Estimates for ideal, clean interfaces

| crystal | method | remark | work of separation [J/m^2] |
|---|---|---|---|
| PtSi(101) (Pnma) on top of Cu(100) (Fm-3m) | estimated r2SCAN+rVV10 | - | 2.96 |
| Ru4Si3(001) (Pnma) on top of Pd7Se4(110) (P21212) | estimated r2SCAN+rVV10 | - | 3.27 |
| RbIO3(11-20) (R3m) on top of HgCdTe2(112) (P-4m2) [zincblende (110)] | estimated r2SCAN+rVV10 | - | 0.44 |
| Im-3m Li(111) on Fm-3m Co(111) | estimated r2SCAN+rVV10 | - | 2.15 |
| WP2(010) (Cmc21) on top of HfRu(110) (Pm-3m) | estimated r2SCAN+rVV10 | - | 2.91 |
| Fm-3m Co2MnAl(110) on F-43m CdS(110) | estimated r2SCAN+rVV10 | this method failed a lab check: work of separation | 1.64 |
| Ag(111)/ZrSi2(001) (C49 structure) | estimated r2SCAN+rVV10 | this method has passed no lab check, and failed one on pairs that react | 2.01 |
| TaIr3(111) (Pm-3m) on top of Al(110) (Fm-3m) | estimated r2SCAN+rVV10 | - | 3.9 |
| Pt3Sn(111)/Ta-ended TaN(0001) (tungsten carbide structure) | estimated r2SCAN+rVV10 | this method has passed no lab check, and failed one on pairs that react | 5.47 |
| ThN(110) (Fm-3m) on top of Pd(100) (Fm-3m) | estimated r2SCAN+rVV10 | - | 3.72 |
| MgH2(110) (P42/mnm) on top of PdS(101) (P42/m) | estimated r2SCAN+rVV10 | - | 1.14 |
| Pm-3m YPt3(110) on F-43m BeTe(100) | estimated r2SCAN+rVV10 | this method failed a lab check: work of separation | 2.56 |
| Ta2AlC(0001) (P63/mmc) on top of Ti3AlC(111) (Pm-3m) | estimated r2SCAN+rVV10 | - | 6.34 |
| V3S(110) (I-42m) on top of ScAl3(110) (Pm-3m) | estimated r2SCAN+rVV10 | - | 2.4 |
| CeO2(110) (Fm-3m) on top of SnS(100) (Pnma) | estimated r2SCAN+rVV10 | - | 0.74 |
| Ba3P2O8(0001) (R-3m) on top of K2SiF6(111) (Fm-3m) | estimated r2SCAN+rVV10 | - | 0.69 |
| W(100) (Im-3m) on top of ZnTe(110) (F-43m) | estimated r2SCAN+rVV10 | this method failed a lab check: work of separation | 2.3 |
| Pd3B(010) (Pnma) on top of AlN(11-20) (P63mc) | estimated r2SCAN+rVV10 | this method failed a lab check: work of separation | 2.22 |
| CaAg(001) (Cmcm) on top of Si(110) (Fd-3m) | estimated r2SCAN+rVV10 | this method failed a lab check: work of separation | 2.31 |
| Os(0001)/ScB2(10−11) (aluminium diboride structure) | estimated r2SCAN+rVV10 | this method has passed no lab check, and failed one on pairs that react | 4.05 |
| FeB(001) (Pnma) on top of ZrSi(001) (Cmcm) | estimated r2SCAN+rVV10 | - | 2.98 |
| TaP(101) (I41md) on top of SiTe2(0001) (P-3m1) | estimated r2SCAN+rVV10 | - | 1.3 |
| BeSe(110) (F-43m) on top of Ba2OTe(001) (P4/nmm) | estimated r2SCAN+rVV10 | - | 0.32 |
| Pm-3n Nb3Sn(110) on I-4 Cu2ZnSnS4(001) | estimated r2SCAN+rVV10 | this method failed a lab check: work of separation | 3.66 |